Surrogate-model predictions for possibly hypothetical materials (not calculations):

## interface of InGaAs (In fraction 0.5) with AlAsSb (Sb fraction 0.25), pseudomorphic on ZnSe(001)
ML-HSE06 with spin–orbit coupling results
remark: this method failed a lab check
ΔE_v (In0.5Ga0.5As relative to AlAs0.75Sb0.25): 0.23 eV

## interface of In0.375Al0.125Ga0.5As with In0.4375Ga0.5625As0.375Sb0.625, pseudomorphic on InAs(001)
ML-HSE06 with spin–orbit coupling results
remark: this method failed a lab check
ΔE_v (In0.375Al0.125Ga0.5As relative to In0.4375Ga0.5625As0.375Sb0.625): -0.32 eV